Crystal & Symmetry & Case & Method & Result \\
\hline
orthorhombic Be4 Bi1 Fe2 & Immm & Fe–Bi antisite pair, charge: 0 & ML-r2SCAN & ΔE for site exchange of a nearby atom pair 2.52 eV \\
tetragonal Ho1 Ni4 P2 & P4$_{2}$/mnm & - & ML-r2SCAN & intraband plasma frequency 2.90 eV \\